# Surrogate-model predictions for materials that may not exist

formula, space group, case, functional, result
monoclinic Na₆Y₂Bi₅SbS₁₆, "P2/c, monoclinic", evaluated at temperature T = 300 K, ML-r²SCAN, isotopically pure lattice thermal conductivity 1.02 W/(m K)
monoclinic Na₄Pu₂NpPaN₈, "C2/c, monoclinic", evaluated at temperature T = 300 K, ML-r²SCAN, isotopically pure lattice thermal conductivity 4.7 W/(m K)
monoclinic Na₅TaWSe₈, "C2/m, monoclinic", temperature: 300, ML-r2SCAN+rVV10, mean lattice thermal conductivity with one isotope of each element at 300 K by the Boltzmann equation in r2SCAN 0.57 W/(m K)
Mg8Zn7Cd16HgSe32, P-1, -, ML-r2SCAN+rVV10, mean lattice thermal conductivity with one isotope of each element at 300 K by the Boltzmann equation in r2SCAN 2.08 W/(m K)
TlCuZrSe3, Cmcm, temperature: 300, ML-r2SCAN+rVV10, mean lattice thermal conductivity with one isotope of each element at 300 K by the Boltzmann equation in r2SCAN 1.17 W/(m K)
monoclinic UY₂O₆, "C2/m, monoclinic", evaluated at temperature T = 300 K, ML-r2SCAN+rVV10, isotopically pure lattice thermal conductivity 8.2 W/(m K)
Sr2MgMn2F11, R-3, at 300 K, ML-r2SCAN+U, isotopically pure lattice thermal conductivity 1.17 W/(m K)
Li4HgAs2, P21, at 300 K, ML-r2SCAN+rVV10, isotopically pure lattice thermal conductivity 1.20 W/(m K)